* La3ScO6 (lanthanum scandium oxide) (space group R-3, #148), Cl incorporated on the O sublattice (Cl_O): ML-HSE06 (remark: further charges may be stable) E(0/+) - E_VBM 4.9 eV
* AgMg2GaSe4 (silver magnesium gallium selenide) (space group I-42m, #121), Mg antisite on the Ag site (Mg_Ag): ML-HSE06 (remark: further charges may be stable) E(0/+) - E_VBM 2.5 eV